Formula & Space group & System & Theory & Ionization potential [eV] \\
\hline
barium nickel osmium oxide Ba$_2$NiOsO$_6$ & P2$_1$/m, #11 & (100)-oriented surface & ML-r²SCAN+U & 3.56 \\